Properties predicted by machine learning (not calculations):

RuAg4 (space group C2/m, #12)
functional: ML-r2SCAN meta-GGA
imaginary part of the interband dielectric function at 1.5 eV: 31.0

In3Ru2CuSn3 (space group P-62m)
functional: ML-r2SCAN meta-GGA
imaginary part of the interband dielectric function at 1.5 eV: 24.1

Pt2HfSn (space group Cmcm, #63)
functional: ML-r2SCAN meta-GGA
imaginary part of the interband dielectric function at 1.5 eV: 22.0

Sn2Ca (space group R-3m, #166)
functional: ML-r2SCAN meta-GGA
imaginary part of the interband dielectric function at 1.5 eV: 13.1

BaPdAl (space group Pnma, #62)
functional: ML-r2SCAN meta-GGA
imaginary part of the interband dielectric function at 1.5 eV: 20.5

Sr7Y4TlCo2 (space group C2/m)
functional: ML-r2SCAN meta-GGA
imaginary part of the interband dielectric function at 1.5 eV: 17.8

scandium monofluoride (space group P-6m2, #187)
functional: ML-r2SCAN+rVV10
imaginary part of the interband dielectric function at 1.5 eV: 6.09

Ag5Pd4Ca4 (space group I4/m, #87)
functional: ML-r2SCAN meta-GGA
imaginary part of the interband dielectric function at 1.5 eV: 15.6

Ag3Ga8 (space group Pm-3m, #221)
functional: ML-r2SCAN meta-GGA
imaginary part of the interband dielectric function at 1.5 eV: 42.3

Ag5AsSe5 (space group C2/m, #12)
functional: ML-r2SCAN meta-GGA
imaginary part of the interband dielectric function at 1.5 eV: 8.9

Pt4PdAu5 (space group C2/m)
functional: ML-r2SCAN meta-GGA
imaginary part of the interband dielectric function at 1.5 eV: 25.4

MoFe2Mg (space group P4/mmm, #123)
functional: ML-r2SCAN meta-GGA
imaginary part of the interband dielectric function at 1.5 eV: 30.1

Mn3Co10Cu2Ni25 (space group P-3m1)
functional: ML-r2SCAN meta-GGA
imaginary part of the interband dielectric function at 1.5 eV: 25.5

PtGa6In2 (space group P42/mnm, #136)
functional: ML-r2SCAN meta-GGA
imaginary part of the interband dielectric function at 1.5 eV: 51.3

Ca6CoFeIn2 (space group Fm-3m, #225)
functional: ML-r2SCAN meta-GGA
imaginary part of the interband dielectric function at 1.5 eV: 18.7

Ni2AsP (space group P21/c, #14)
functional: ML-r2SCAN meta-GGA
imaginary part of the interband dielectric function at 1.5 eV: 28.2

AcCu2Al5 (space group R3m, #160)
functional: ML-r2SCAN meta-GGA
imaginary part of the interband dielectric function at 1.5 eV: 35.2

MgInSnSb (space group I-43m, #217)
functional: ML-r2SCAN meta-GGA
imaginary part of the interband dielectric function at 1.5 eV: 27.8

Sc2PdBe3 (space group R-3m, #166)
functional: ML-r2SCAN meta-GGA
imaginary part of the interband dielectric function at 1.5 eV: 19.7

AuIrCuGa (space group F-43m, #216)
functional: ML-r2SCAN meta-GGA
imaginary part of the interband dielectric function at 1.5 eV: 15.4

LaAgBeGe2 (space group P63mc, #186)
functional: ML-r2SCAN meta-GGA
imaginary part of the interband dielectric function at 1.5 eV: 19.8

La6Hf18Mn8Mo3Au4C (space group P3m1, #156)
functional: ML-r2SCAN meta-GGA
imaginary part of the interband dielectric function at 1.5 eV: 29.3

Co2Al3 (space group Cmce, #64)
functional: ML-r2SCAN meta-GGA
imaginary part of the interband dielectric function at 1.5 eV: 17.0

Zr2BiP (space group P63/mmc, #194)
functional: ML-r2SCAN meta-GGA
imaginary part of the interband dielectric function at 1.5 eV: 21.3